Surrogate-model predictions

## rutile tin dioxide, nearest-neighbor Ca_Sn–C_i pair
surrogate DFT-HSE06 results
binding energy of the complex (positive = bound) for neutral defects: 5.71 eV

## monoclinic zirconium dioxide, nearest-neighbor Cu_Zr–La_Zr pair
ML-estimated DFT-HSE06 results
binding energy of the complex (positive = bound) for Fermi level at the host's own trapped hole's level: 0.97 eV

## beta-silicon nitride (space group No. 176), nearest-neighbor C_N–Li_i pair
ML-DFT-HSE06 results
binding energy of the complex (positive = bound) for (C_N–Li_i)•• from C_N• + Li_i•: -0.67 eV

## α-Al2O3 (space group R-3c), Si on Al's site next to interstitial Cu
surrogate DFT-HSE06 results
binding energy of the complex (positive = bound) for (Si_Al–Cu_i)′′ from Si_Al′ + Cu_i′: 2.17 eV

## 4H-silicon carbide (space group No. 186), nearest-neighbor Ti_Si–C_i pair
surrogate DFT-HSE06 results
binding energy of the complex (positive = bound) for (Ti_Si–C_i)× from Ti_Si× + C_i×: 1.17 eV

## anatase titanium dioxide (space group No. 141), nearest-neighbor Al_Ti–Fe_i pair
ML-estimated DFT-HSE06 results
binding energy of the complex (positive = bound) for Fermi level at the host's own trapped hole's level: 0.49 eV

## hafnia (HfO2) (space group No. 29), nearest-neighbor Nb_Hf–Sr_Hf pair
estimated DFT-HSE06 results
binding energy of the complex (positive = bound) for (Nb_Hf–Sr_Hf)′ from Nb_Hf• + Sr_Hf′′: 0.6 eV

## bixbyite In2O3 (space group Ia-3), Si on In's site next to Y on In's site
estimated DFT-HSE06 results
binding energy of the complex (positive = bound) for (Si_In–Y_In)• from Si_In• + Y_In×: 0.19 eV

## wurtzite zinc oxide, nearest-neighbor C_O–Li_Zn pair
ML-estimated DFT-HSE06 results
binding energy of the complex (positive = bound) for (C_O–Li_Zn)× from C_O• + Li_Zn′: 1.11 eV

## zircon-type hafnium silicate, nearest-neighbor F_O–Fe_i pair
ML-DFT-HSE06 results
binding energy of the complex (positive = bound) for (F_O–Fe_i)′′′ from F_O′ + Fe_i′′: 0.28 eV

## rock-salt magnesium oxide, nearest-neighbor Ca_Mg–Li_Mg pair
ML-DFT-HSE06 results
binding energy of the complex (positive = bound) for Fermi energy at the valence band edge: 0.49 eV

## carbon (C) (space group No. 227), nearest-neighbor P_C–F_i pair
estimated DFT-HSE06 results
binding energy of the complex (positive = bound) for (P_C–F_i)× from P_C• + F_i′: 0.97 eV